Machine-learning estimates, not calculations

ML-estimated DFT-HSE06 run on HfO2 (space group Pca21), W on Hf's site next to a vacancy of O (remark: shallow levels aren't counted) finished: charge-state transition level (−1/−2) referenced to the VBM = 4.76 eV
ML-estimated DFT-HSE06 run on wurtzite GaN (space group P63mc), Nb on Ga's site next to P on N's site (remark: shallow levels aren't counted) finished: charge-state transition level (+1/0) referenced to the VBM = 2.59 eV
estimated DFT-HSE06 run on monoclinic indium gallium zinc oxide (space group P2/m, No. 10), Ca_{Ga}-Zn_{Ga} pair, alloy with ordered site occupancy (remark: shallow levels aren't counted) finished: charge-state transition level (−1/−2) referenced to the VBM = 1.22 eV
ML-predicted DFT-HSE06 run on monoclinic gallium sesquioxide, complex formed by a Mo atom occupying a Ga lattice site and the vanadium interstitial (remark: shallow levels aren't counted) finished: charge-state transition level (+3/+2) referenced to the VBM = 2.15 eV
estimated DFT-HSE06 run on monoclinic ZrO2 (space group P21/c), vacancy of O next to interstitial N (remark: shallow levels aren't counted) finished: charge-state transition level (−1/−2) referenced to the VBM = 4.92 eV
surrogate DFT-HSE06 run on bixbyite diindium trioxide (space group Ia-3, No. 206), Ca_{In}-F_{O} pair (remark: shallow levels aren't counted) finished: charge-state transition level (+1/0) referenced to the VBM = 0.33 eV
ML-DFT-HSE06 run on zinc-blende SiGe (space group F-43m), vacancy of Si next to interstitial Mn, an ordered alloy (remark: shallow levels aren't counted) finished: charge-state transition level (0/−1) referenced to the VBM = 0.49 eV
ML-DFT-HSE06 run on monoclinic ordered Hf0.5Zr0.5O2 (space group Pc, No. 7), Y_{Zr}-O_{i} pair, alloy with ordered site occupancy (remark: shallow levels aren't counted) finished: charge-state transition level (−1/−3) referenced to the VBM = 2.4 eV
ML-predicted DFT-HSE06 run on alpha-quartz germanium(IV) oxide, N_{O}-W_{Ge} pair (remark: shallow levels aren't counted) finished: charge-state transition level (+2/+1) referenced to the VBM = 0.86 eV
ML-DFT-HSE06 run on β-trisilicon tetranitride (space group P6_3/m, No. 176), C_{Si}-Se_{N} pair (remark: shallow levels aren't counted) finished: charge-state transition level (−1/−3) referenced to the VBM = 4.84 eV
surrogate DFT-HSE06 run on α-quartz SiO2 (space group P3221), vacancy of Si next to interstitial H (remark: shallow levels aren't counted) finished: charge-state transition level (−1/−2) referenced to the VBM = 4.89 eV
surrogate DFT-HSE06 run on 4H-carborundum, Ti_{Si}-Na_{i} pair (remark: shallow levels aren't counted) finished: charge-state transition level (+1/0) referenced to the VBM = 2.44 eV